Output of a DFT surrogate for materials that may not exist:

ML-DFT-HSE06 run on Sr₄La₂Zr₂Np₃MnO₁₈ (C2/m, #12) finished: predicted band gap = 2.54 eV
ML-DFT-HSE06 run on GePdV₂O₇ (P1, #1) finished: predicted band gap = 1.90 eV